Learned estimates of DFT results (not first-principles results).

Calculations on the amorphous Er2Si2O7/4H-SiC interface with ML-r²SCAN with hybrid band edges (remark: a learned potential made the glass; this method failed a lab check; 4f levels left out) yield an E_c(insulator) - E_c(semiconductor) of 1.58 eV.
With ML-r²SCAN with HSE06's shift, we obtain for amorphous SiO2-Al2O3-Na2O (molar ratio 76.5:16:7.4) (remark: a learned potential made the glass; this method failed a lab check) a predicted band gap energy by the Tauc method of 6.60 eV.
With ML-r²SCAN+rVV10, we obtain for amorphous HfO2-Sc2O3-La2O3 (molar ratio 74.2:16.4:9.4) (remark: a learned potential made the glass) a ΔE_f of -3.77 eV/atom.
Calculations on DyCuS2 (space group Pnma) with ML-r2SCAN meta-GGA yield a compression modulus of 77 GPa.
Calculations on amorphous SiO2/HfO2 with an oxide layer of 50% Ca and 50% Pr with ML-r2SCAN meta-GGA (remark: a learned potential made the glass; this method failed a lab check; the HfO2 is largely crystalline) yield a ΔV_th of -0.777 V.
With ML-r2SCAN meta-GGA, we obtain for hexagonal TiNbAuB (space group P-6m2, no. 187) a predicted bandgap of 0.00 eV.
With an ML model of a dielectric-dependent hybrid + spin-orbit coupling, we obtain for a β-AlxIn1−xGaO3 (x = 0.75)/β-AlGaO3 heterostructure, coherently strained to (−201)-oriented β-Al0.75Ga1.25O3 (remark: this method failed a lab check) an E_c(second layer) - E_c(first layer) of 0.37 eV.
With ML-HSE06 hybrid DFT, we obtain for the monoclinic PuZrSe4 (100) surface (space group C2/m, no. 12) (from the bulk band edges) a VBM depth below vacuum of 6.22 eV.
With ML-r²SCAN+rVV10, we obtain for a neutral selenium-site vacancy in tetragonal manganese selenide (space group P4/nmm, no. 129) (selenium chemical potential at its upper limit) a ΔE_f of 3.76 eV.
With ML-r²SCAN with HSE06 band edges, we obtain for LaPd5 on GaAs(110) (remark: this method failed a lab check) a Φ_Bn of 0.74 eV.
Calculations on a neutral nickel-site vacancy in orthorhombic Ni3Pt5 (space group Cmmm, no. 65) (nickel chemical potential at its upper limit) with ML-r2SCAN meta-GGA yield a ΔE_f of 1.08 eV.
Calculations on cubic HfN(100) on a tetragonal Sr2ZnN2(110) substrate with ML-r²SCAN+rVV10 with HSE06 band edges (remark: this method failed a lab check) yield a Φ_Bn of 0.01 eV.